Properties predicted by machine learning for materials that may not exist

| crystal | space group | case | functional | remark | result |
|---|---|---|---|---|---|
| 1L MoSSe (S side down) supported on Ir(111) | - | - | ML-r2SCAN+rVV10 | - | unrelaxed work of separation 1.41 J/m² |
| BiGaO2(CO3) | No. 14 | (100)-oriented surface, from the bulk band edges | ML-r2SCAN+rVV10 | - | ionization potential 7.15 eV |
| junction between GaP0.1875As0.8125 and Ga0.9375Al0.0625As grown on GaAs(110) | - | - | ML-HSE06 with spin–orbit coupling | this method failed a lab check | electron barrier from the first layer into the second -0.03 eV |
| junction between CaZrO3 and Na0.5K0.5NbO3 grown on Ba0.5Sr0.5Sn0.25Ge0.75O3(001) | - | - | an ML model of a dielectric-dependent hybrid with spin–orbit coupling | this method failed a lab check | electron barrier from the first layer into the second -2.75 eV |
| 92.5SiO2·7.5Y2O3 glass | - | - | an ML model of a learned potential | - | density 2.55 g/cm³ |
| Li6AcSb3 | R-3m | Sb vacancy | ML-HSE | further charges may be stable | transition level above valence band (+1/0) 0.63 eV |
| BeTe(001) covered by IrGe | - | - | ML-r²SCAN | - | interface energy 1.12 J/m² |
| BaSrInNbO6 | No. 216 | - | ML-HSE | - | estimated band gap 5.26 eV |
| (111)-oriented Cd3MgTi surface | No. 221 | - | ML-r²SCAN | - | work function 3.97 eV |
| CuScO2 | No. 166 | point defect O_{i} | ML-r2SCAN with HSE06 band edges | further charges may be stable | transition level above valence band (0/-1) 1.76 eV |
| NaTaO3(010)–Al3Sc(111) interface | - | - | ML-r2SCAN+rVV10 with HSE06 band edges | - | electron barrier 0.08 eV |
| Cr2Ru3Si | No. 166 | - | ML-r²SCAN | - | formation energy -0.13 eV per atom |